# Predictions of a model fitted to DFT for materials that may not exist (not first-principles results)

We ran ML-r2SCAN+rVV10 with HSE06 band edges on the NiTe$_{2}$/1L-BiOI junction (remark: this method failed a lab check) and found that its electron barrier is -0.15 eV. When the NbSe$_{2}$/1L-MoSSe (S side down) junction is calculated with ML-r2SCAN+rVV10 with HSE06 band edges (remark: this method failed a lab check), the electron barrier is 1.18 eV. We ran ML-r2SCAN+rVV10 with HSE06 band edges on monolayer h-BN on Re(10-10) (remark: this method failed a lab check) and found that its electron barrier is 2.43 eV. When the CoSi$_{2}$ (110)/1L-PtSe$_{2}$ junction is calculated with ML-r2SCAN+rVV10 with HSE06 band edges (remark: this method failed a lab check), the electron barrier is 0.95 eV. We ran ML-r2SCAN+rVV10 with HSE06 band edges on monolayer BiOBr on 1T-TaS2 (remark: this method failed a lab check) and found that its electron barrier is 0.42 eV. When the Ti$_{3}$C$_{2}$Cl$_{2}$/1L-h-BN junction is calculated with ML-r2SCAN+rVV10 with HSE06 band edges (remark: this method failed a lab check), the electron barrier is 3.57 eV. When the Co (10$\bar{1}$0)/1L-Bi$_{2}$Se$_{3}$ junction is calculated with ML-r2SCAN+rVV10 with HSE06 band edges (remark: this method failed a lab check), the electron barrier is -0.58 eV. When the Ir (110)/1L-WS$_{2}$ junction is calculated with ML-r2SCAN+rVV10 with HSE06 band edges (remark: this method failed a lab check), the electron barrier is 0.94 eV. We ran ML-r2SCAN+rVV10 with HSE06 band edges on the VTe$_{2}$/1L-SnO junction (remark: this method failed a lab check) and found that its electron barrier is 2.52 eV. When monolayer Sb2Te3 on Ag(100) is calculated with ML-r2SCAN+rVV10 with HSE06 band edges (remark: this method failed a lab check), the electron barrier is -0.30 eV. We ran ML-r2SCAN+rVV10 with HSE06 band edges on monolayer SnSe on Os(0001) (remark: this method failed a lab check) and found that its electron barrier is 0.72 eV. We ran ML-r2SCAN+rVV10 with HSE06 band edges on monolayer PtTe2 on Mo(111) (remark: this method failed a lab check) and found that its electron barrier is 1.14 eV. We ran ML-r2SCAN+rVV10 with HSE06 band edges on monolayer WSSe (Se side down) on Rh(100) (remark: this method failed a lab check) and found that its electron barrier is 1.11 eV. We ran ML-r2SCAN+rVV10 with HSE06 band edges on monolayer MoSi2N4 on RhTe2 (remark: this method failed a lab check) and found that its electron barrier is 1.43 eV. We ran ML-r2SCAN+rVV10 with HSE06 band edges on monolayer SnSe on Nb2CS2 (remark: this method failed a lab check) and found that its electron barrier is 1.57 eV. When the Cu (110)/1L-SnSe junction is calculated with ML-r2SCAN+rVV10 with HSE06 band edges (remark: this method failed a lab check), the electron barrier is 0.56 eV.